These calculated values have been blurred a little, so none is exact.

Estimated Eb (> 0 is attractive) for p-type limit, EF = Ev for P on In's site next to P on In's site in zinc-blende InP (F-43m) (approximate HSE06): about -0.88 eV.
Note that the approximate HSE06 Eb (> 0 is attractive) for Ga_Sn^{0} + Sb_Sn^{+1} → (Ga_Sn-Sb_Sn)^{+1} for a Ga substitutional on Sn paired with a Sb substitutional on Sn in rutile tin dioxide is about -0.15 eV.
The Eb (> 0 is attractive) for Va_Hf^{-4} + Va_O^{+1} → (Va_Hf-Va_O)^{-3} that approximate PBE0 assigns to a hafnium–oxygen divacancy in polar orthorhombic hafnium oxide (Pca21) (remark: v_Hf(-4) may not be converged; v_Hf can rearrange into a lower defect) is 2.22 eV.
Property: Eb (> 0 is attractive) for Sn_Ge^{0} + F_i^{-1} → (Sn_Ge-F_i)^{-1}; system: Sn on Ge's site next to interstitial F in zinc-blende SiGe (F-43m, an ordered alloy) (remark: Sn_Ge(0) can rearrange into a lower defect; F_i can rearrange into a lower defect); approximate HSE06 value: about -0.1 eV.
In approximate HSE06, the Eb (> 0 is attractive) for C_N^{0} + Li_i^{+1} → (C_N-Li_i)^{+1} associated with C on N's site next to interstitial Li in wurtzite GaN (P63mc) is about 0.46 eV.
In the case of the Te–vacancy pair in Si (silicon) (remark: the host may rearrange around v_Si(-2)), the Eb (> 0 is attractive) for n-type limit, EF = Ec from approximate HSE06 is about 2.2 eV.
Density functional theory with approximate r2SCAN puts the Eb (> 0 is attractive) for C_O^{+4} + Mg_Hf^{-2} → (C_O-Mg_Hf)^{+2} for a C substitutional on O paired with a Mg substitutional on Hf in m-hafnium oxide at 3.3 eV.
Within the approximate HSE06 approximation, the Eb (> 0 is attractive) for S_N^{+1} + Sn_Ga^{+1} → (S_N-Sn_Ga)^{+2} for a S substitutional on N paired with a Sn substitutional on Ga in GaN (gallium nitride) takes the value -0.93 eV.
The Eb (> 0 is attractive) for p-type limit, EF = Ev that approximate HSE06 assigns to C on N's site next to C on N's site in wurtzite GaN (P63mc) (remark: C_N–C_N(+4) may not be converged; the host may rearrange around C_N–C_N(+4); the host may rearrange around C_N(+3)) is 3.03 eV.
Turning to As at a substitutional site paired with Pt at a substitutional site in Si (silicon), the approximate r2SCAN Eb (> 0 is attractive) for As_Si^{+1} + Pt_Si^{0} → (As_Si-Pt_Si)^{+1} amounts to about 0.4 eV.
Approximate HSE06 Eb (> 0 is attractive) for C_O^{+3} + N_O^{-1} → (C_O-N_O)^{+2} for a C substitutional on O paired with a N substitutional on O in monoclinic hafnium oxide (P21/c) (remark: a level of C_O–N_O may be missing): about 2.94 eV.
System: an oxygen divacancy in HfZrO4 (HZO) (Pc, alloy with ordered site occupancy); functional: approximate HSE06; Eb (> 0 is attractive) for n-type limit, EF = Ec: 0.7 eV.
The Eb (> 0 is attractive) for Al_Ti^{0} + H_i^{+1} → (Al_Ti-H_i)^{+1} for an Al substitutional on Ti paired with a H interstitial in antiferrodistortive strontium titanate (remark: sensitive to the host's soft mode; the perfect host can distort, which the reference lacks), according to approximate HSE06, is -0.1 eV.
The approximate HSE06 prediction for the Eb (> 0 is attractive) for S_O^{0} + O_i^{0} → (S_O-O_i)^{0} of a S substitutional on O paired with interstitial O in low quartz (silica) is about 2.93 eV.
Our approximate HSE06 estimate of the Eb (> 0 is attractive) for Mg_Si^{0} + Mg_Si^{0} → (Mg_Si-Mg_Si)^{0} for a Mg substitutional on Si paired with a Mg substitutional on Si in β-silicon nitride (remark: the host may rearrange around Mg_Si–Mg_Si(0)) is 1.80 eV.
We consider a Ca substitutional on Al paired with a S substitutional on N in AlN (aluminum nitride), for which the approximate PBE0 Eb (> 0 is attractive) for Ca_Al^{+1} + S_N^{+1} → (Ca_Al-S_N)^{+2} is about -0.39 eV.
For a La substitutional on Zr paired with a P substitutional on Si in zircon-type ZrSiO4, the Eb (> 0 is attractive) for La_Zr^{-1} + P_Si^{+1} → (La_Zr-P_Si)^{0} at the approximate r2SCAN level of theory is 0.9 eV.
